Mg2In3TiS8 (space group R-3m)
functional: ML-r²SCAN and HSE06
highest infrared intensity among the vibrational modes: 1748 km/mol

Fm-3m Rb2S(110) on Fm-3m HgF2(111)
functional: ML-r²SCAN+rVV10
potential step due to the interface dipole: -2.84 eV

monoclinic disodium disilicate (space group P2/c)
functional: ML-r²SCAN
r²SCAN bandgap excluding SOC: 5.26 eV

tetragonal La$_{2}$V$_{2}$Bi$_{2}$P (space group I4/mmm)
functional: ML-r²SCAN+rVV10
smallest intraband plasma frequency: 1.41 eV